Estimated by a model fitted to DFT

{"compound": "orthorhombic NiSi (001) deposited on half-Heusler TmNiSb (100)", "method": "ML-r2SCAN+rVV10", "remark": "this method failed a lab check: work of separation", "work of separation [J m⁻²]": 2.49}
{"compound": "tetragonal Nb5Ge3 (110) deposited on cubic antiperovskite Sr3BiN (110)", "method": "ML-r2SCAN+rVV10", "remark": "this method failed a lab check: work of separation", "work of separation [J m⁻²]": 1.71}
{"compound": "PuBr3-type DyCl3 (001) deposited on skutterudite IrAs3 (110)", "method": "ML-r2SCAN+rVV10", "work of separation [J m⁻²]": 0.55}
{"compound": "Sn (100)/orthorhombic perovskite-type LaGaO3 (100) interface", "method": "ML-r2SCAN+rVV10", "remark": "this method failed a lab check: a work of adhesion's change between two substrates", "work of separation [J m⁻²]": 0.8}
{"compound": "body-centered cubic Na (110) deposited on CsCl-type TbMg (111)", "method": "ML-r2SCAN+rVV10", "work of separation [J m⁻²]": 0.88}
{"compound": "Fm-3m Co2FeSi(100) on F-43m AlAs(110)", "method": "ML-r2SCAN+rVV10", "remark": "this method failed a lab check: work of separation", "work of separation [J m⁻²]": 2.2}
{"compound": "tetragonal BiOF (001) deposited on trigonal Tm2O2S (0001)", "method": "ML-r2SCAN+rVV10", "work of separation [J m⁻²]": 0.9}
{"compound": "cubic TaN (100) deposited on tetragonal CoGa3 (001)", "method": "ML-r2SCAN+rVV10", "work of separation [J m⁻²]": 2.53}
{"compound": "RuAl(110) on Cu2O(111) (cuprite structure)", "method": "ML-r2SCAN+rVV10", "remark": "this method failed a lab check: a work of adhesion's change between two substrates", "work of separation [J m⁻²]": 2.47}
{"compound": "tetragonal Ta2B (001) deposited on cubic SrZrO3 (100)", "method": "ML-r2SCAN+rVV10", "remark": "this method failed a lab check: work of separation", "work of separation [J m⁻²]": 2.73}
{"compound": "Ca (001)/TiAl-terminated antiperovskite-type Ti3AlC (111) interface", "method": "ML-r2SCAN+rVV10", "remark": "this method has passed no lab check, and failed one on pairs that react", "work of separation [J m⁻²]": 1.81}
{"compound": "trigonal La2O3 (0001) deposited on hexagonal BaAgP (0001)", "method": "ML-r2SCAN+rVV10", "work of separation [J m⁻²]": 0.42}
{"compound": "CsCl-type HoMg (110) deposited on scheelite-type CaWO4 (001)", "method": "ML-r2SCAN+rVV10", "remark": "this method failed a lab check: work of separation", "work of separation [J m⁻²]": 1.4}
{"compound": "cubic PdCu3 (100) deposited on tetragonal MnPd (110)", "method": "ML-r2SCAN+rVV10", "work of separation [J m⁻²]": 3.19}
{"compound": "cubic Laves phase ZrW2 (110) deposited on rhombohedral LaAlO3 (11-20)", "method": "ML-r2SCAN+rVV10", "remark": "this method failed a lab check: work of separation", "work of separation [J m⁻²]": 2.51}
{"compound": "antiperovskite Ti3AlC (100) deposited on bct In (001)", "method": "ML-r2SCAN+rVV10", "work of separation [J m⁻²]": 2.07}
{"compound": "P-62m TaN(10-10) on P4/nmm HfSiS(001)", "method": "ML-r2SCAN+rVV10", "work of separation [J m⁻²]": 1.84}
{"compound": "Fm-3m Rb2O(111) on F-43m AlAs(111)A", "method": "ML-r2SCAN+rVV10", "work of separation [J m⁻²]": 0.45}
{"compound": "P63/mmc Cd(0001) on R-3m Ca2PI(0001)", "method": "ML-r2SCAN+rVV10", "remark": "this method failed a lab check: work of separation", "work of separation [J m⁻²]": 0.25}
{"compound": "cubic Mg2Ge (111) deposited on cubic NaF (100)", "method": "ML-r2SCAN+rVV10", "work of separation [J m⁻²]": 0.52}
{"compound": "I4/mcm Ir3Si(101) on Pn-3m SiC2N4(111)", "method": "ML-r2SCAN+rVV10", "remark": "this method failed a lab check: work of separation", "work of separation [J m⁻²]": 1.41}
{"compound": "tetragonal Ta3B2 (110) deposited on cubic MgPd (110)", "method": "ML-r2SCAN+rVV10", "work of separation [J m⁻²]": 3.73}
{"compound": "rhombohedral MoB2 (10-14) deposited on rhombohedral Ti5Al2C3 (0001)", "method": "ML-r2SCAN+rVV10", "work of separation [J m⁻²]": 4.79}
{"compound": "tetragonal W2B (001) deposited on α-Al (110)", "method": "ML-r2SCAN+rVV10", "work of separation [J m⁻²]": 3.94}
{"compound": "Pna21 CdP2(010) on 4H SiC(11-20)", "method": "ML-r2SCAN+rVV10", "work of separation [J m⁻²]": 1.32}
{"compound": "I41/amd Zr9S2(001) on P4/mmm K2PtCl4(001)", "method": "ML-r2SCAN+rVV10", "remark": "this method failed a lab check: work of separation", "work of separation [J m⁻²]": 1.57}
{"compound": "orthorhombic KCuO2 (010) deposited on hexagonal BeO (10-10)", "method": "ML-r2SCAN+rVV10", "work of separation [J m⁻²]": 0.41}
{"compound": "orthorhombic Nb3B4 (001) deposited on cubic CuCl (110)", "method": "ML-r2SCAN+rVV10", "remark": "this method failed a lab check: work of separation", "work of separation [J m⁻²]": 2.32}
{"compound": "cubic CoO (100) deposited on tetragonal GeO2 (110)", "method": "ML-r2SCAN+rVV10", "work of separation [J m⁻²]": 1.04}
{"compound": "cubic SrMg (110) deposited on tetragonal InGaP2 (001) [zincblende (100)]", "method": "ML-r2SCAN+rVV10", "remark": "this method failed a lab check: work of separation", "work of separation [J m⁻²]": 1.7}
{"compound": "NaCl-type TbAs (100) deposited on tetragonal BaTiO3 (100)", "method": "ML-r2SCAN+rVV10", "remark": "this method failed a lab check: work of separation", "work of separation [J m⁻²]": 2.12}
{"compound": "Fddd TiGe2(111) on P4mm PbTiO3(100)", "method": "ML-r2SCAN+rVV10", "remark": "this method failed a lab check: work of separation", "work of separation [J m⁻²]": 0.69}